# A fitted model's guesses

RaMn2N2 (space group I4/m), (310) surface; ML-RPBE; N adsorption energy (RPBE): -0.06 eV
Ni2MgLa2 (210) surface (space group P4/mbm, No. 127); ML-DFT (r2SCAN); OH adsorption energy using the regularized-restored SCAN (r²SCAN) functional: -2.19 eV
NbInS4 (010) surface (space group P2/c, No. 13); ML-DFT (r2SCAN); DFT-r2SCAN adsorption energy of atomic sulfur: 0.72 eV
HfScAgSe4 (101) surface (space group Imma, No. 74); an ML model of the study of adsorption in HSE06 (starting from r2SCAN's structures); ΔE_ads(CO) at the HSE06 level: -0.66 eV
SrLaO (space group C2/m), (20-1) surface; an ML model of the study of adsorption in HSE06+D4 (starting from r2SCAN's structures); CO adsorption energy (HSE06+D4): -1.52 eV
Ti2ZrC (100) surface (space group Cmmm, No. 65); ML-BEEF-vdW, on RPBE's structures; ΔE_ads of N* (DFT, BEEF-vdW): -3.06 eV
InZnIr (111) surface (space group P4_2/mmc, No. 131); ML-RPBE; H adsorption energy (RPBE): -0.46 eV
CeNaP4O12 (001) surface (space group P2_1/c, No. 14); an ML model of the study of adsorption in HSE06+D4 (starting from r2SCAN's structures); OH adsorption energy (HSE06+D4): 0.78 eV
Al2CS (101) surface (space group I-42d, No. 122); an ML model of the study of adsorption in HSE06 (starting from r2SCAN+rVV10's structures); energy of oxygen adsorption with the Heyd–Scuseria–Ernzerhof (HSE06) functional: -0.70 eV
N2Zn17 (0001) surface (space group R-3m, No. 166); ML-RPBE; S adsorption energy (RPBE): -0.85 eV
O5Cd (510) surface (space group C2/m, No. 12); an ML model of the study of adsorption in HSE06 (starting from r2SCAN's structures); energy of hydrogen adsorption with the Heyd–Scuseria–Ernzerhof (HSE06) functional: -0.80 eV
AlY2Ca2Ge8Sb3 (10-1) surface (space group C2, No. 5); an ML model of the study of adsorption in HSE06+D4 (starting from r2SCAN+rVV10's structures); hydrogen adsorption energy E_ads at the HSE06-D4 level: -0.35 eV
Si3GeTe4 (11-20) surface (space group R3m, No. 160); an ML model of the study of adsorption in HSE06+D4 (starting from r2SCAN's structures); COOH adsorption energy (HSE06+D4): -0.56 eV
CdZn3Sb2N6 (space group P21), (001) surface; an ML model of the study of adsorption in HSE06 (starting from r2SCAN+rVV10's structures); energy of sulfur adsorption with the Heyd–Scuseria–Ernzerhof (HSE06) functional: -0.06 eV
La3Si2O (11-1) surface (space group C2/c, No. 15); ML-RPBE; Cl adsorption energy (RPBE): -2.67 eV
VCuS (100) surface (space group Pnma, No. 62); ML-RPBE; H adsorption energy (RPBE): -0.07 eV
In4NiCa (001) surface (space group Pmma, No. 51); ML-DFT (r2SCAN); DFT-r2SCAN adsorption energy of atomic hydrogen: -0.16 eV
Ir6Y2B (111) surface (space group Fm-3m, No. 225); ML-RPBE; energy of adsorption of CO (GGA-RPBE): -2.28 eV
SnCu3 (001) surface (space group Pmmn, No. 59); ML-RPBE; C adsorption energy (RPBE): 3.60 eV
Cu7Li3P4 (100) surface (space group C2/m, No. 12); ML-RPBE; S adsorption energy (RPBE): -0.87 eV
Pd3S4 (space group R-3m), (01-12) surface; an ML model of the study of adsorption in HSE06 (starting from r2SCAN+rVV10's structures); energy of oxygen adsorption with the Heyd–Scuseria–Ernzerhof (HSE06) functional: 1.68 eV
Cr3Au5 (space group Cmmm), (001) surface; an ML model of the study of adsorption in HSE06 (starting from r2SCAN's structures); ΔE_ads(HCOO) at the HSE06 level: -1.47 eV
Sn3NiBa (103) surface (space group I4mm, No. 107); ML-RPBE; H adsorption energy (RPBE): -0.03 eV
PdIrGe (110) surface (space group Pnma, No. 62); ML-DFT (r2SCAN); DFT-r2SCAN adsorption energy of atomic chlorine: -1.09 eV